Machine-learning estimates, not calculations

compound, space group, case, theory, remark, result
wurtzite gallium(III) nitride, P6₃mc, defect pair of a Cl substitutional on N and a Sc substitutional on Ga (ClN–ScGa), estimated HSE, shallow levels aren't counted, (+2/0) level relative to the valence band maximum 3.01 eV
diamond cubic Si, Fd-3m, interstitial C next to interstitial Cl, estimated HSE, shallow levels aren't counted, (+1/0) level relative to the valence band maximum 0.46 eV
monoclinic gallia, -, defect pair of a Sr substitutional on Ga and a Li interstitial (Sr_Ga–Liᵢ), surrogate HSE, shallow levels aren't counted, (+1/0) level relative to the valence band maximum 0.62 eV
wurtzite zinc(II) oxide, -, defect pair of a Ga substitutional on O and a Li interstitial (Ga_O–Liᵢ), ML-HSE, -, E_bind (positive = bound) for Ga_O′ + Liᵢ• -> (Ga_O–Liᵢ)× 0.87 eV